Surrogate-model predictions

An Al substitutional paired with an Ag substitutional in diamond cubic silicon (space group Fd-3m) was studied in ML-HSE (remark: shallow levels aren't counted), where its trap level E_t − E_v (0/1−) equals 0.62 eV.
Within surrogate HSE, an Y atom occupying a Ga lattice site paired with an Al atom occupying a Ga lattice site in β-gallium oxide (space group C2/m) is found to have a pairing energy (energy released on pairing) for (Al_Ga–Y_Ga)^0 formed from Al_Ga^0 + Y_Ga^0 of 0.04 eV.